crystal & space group & method & vibrational free energy (100 K) [meV/atom] \\
\hline
CuAlHfS4 (copper aluminum hafnium sulfide) & Imma & ML-r2SCAN & 38.0 \\
intermetallic Ca3Ir4Ga4 & I-43m & ML-r2SCAN & 21.8 \\